Surrogate-model predictions

- zinc-blende ZnSe, Ta(i) in charge state +1: ML-predicted r2SCAN energy barrier for diffusion (excluding formation) 1.15 eV